Machine-learning estimates, not calculations

With ML-estimated r2SCAN+rVV10, we obtain for Fe3Al (111) [Fm-3m] covered by Th (110) [Fm-3m] an ideal work of separation of 3.29 J/m2.
With ML-estimated r2SCAN+rVV10, we obtain for Fm-3m ErSb(100) on Fm-3m RbF(100) (remark: this method failed a lab check: work of separation) an ideal work of separation of 0.4 J/m2.
Calculations on CuS2 (110) [Pa-3] covered by Ag (110) [Fm-3m] with ML-estimated r2SCAN+rVV10 yield an ideal work of separation of 1.41 J/m2.
Calculations on TiO (20-1) [C2/m] covered by Co2MnGe (100) [Fm-3m] with ML-estimated r2SCAN+rVV10 yield an ideal work of separation of 3.94 J/m2.
With ML-estimated r2SCAN+rVV10, we obtain for Cu2ZnSnS4 (100) [I-4] covered by Cu2ZnGeSe4 (001) [I-42m] an ideal work of separation of 0.68 J/m2.
Calculations on Fd-3m YIr2(100) on P63/mmc MnAs(10-10) with ML-estimated r2SCAN+rVV10 yield an ideal work of separation of 2.82 J/m2.
With ML-estimated r2SCAN+rVV10, we obtain for Pnma Ir3Si4(100) on P42/nmc ZrO2(001) (remark: this method failed a lab check: work of separation) an ideal work of separation of 1.79 J/m2.
Calculations on BeTe (110) [F-43m] covered by RbHoO2 (10-11) [R-3m] with ML-estimated r2SCAN+rVV10 yield an ideal work of separation of 0.67 J/m2.
With ML-estimated r2SCAN+rVV10, we obtain for Pt3Sn (111) on a fluorite-structured CdF2 (111) substrate (remark: this method failed a lab check: a work of adhesion's change between two substrates) an ideal work of separation of 0.72 J/m2.
With ML-estimated r2SCAN+rVV10, we obtain for YZn (110) [Pm-3m] covered by W (100) [Im-3m] an ideal work of separation of 3.84 J/m2.
Calculations on MgF2 (110) [P42/mnm] covered by TbMg (110) [Pm-3m] with ML-estimated r2SCAN+rVV10 (remark: this method failed a lab check: work of separation) yield an ideal work of separation of 1.03 J/m2.
Calculations on TmAu (110) [Pm-3m] covered by NiAs (10-10) [P63/mmc] with ML-estimated r2SCAN+rVV10 yield an ideal work of separation of 2.64 J/m2.
Calculations on MoO2 (100) [P21/c] covered by Cr (100) [Im-3m] with ML-estimated r2SCAN+rVV10 yield an ideal work of separation of 2.46 J/m2.
Calculations on InGaP2 (112) [P-4m2] [zincblende (110)] covered by ZrGe (110) [Pnma] with ML-estimated r2SCAN+rVV10 (remark: this method failed a lab check: work of separation) yield an ideal work of separation of 1.69 J/m2.
With ML-estimated r2SCAN+rVV10, we obtain for HoHg (100) [Pm-3m] covered by VIr3 (110) [Pm-3m] an ideal work of separation of 4.58 J/m2.
With ML-estimated r2SCAN+rVV10, we obtain for Ti3InN (110) [Pm-3m] covered by Pd (111) [Fm-3m] an ideal work of separation of 5.12 J/m2.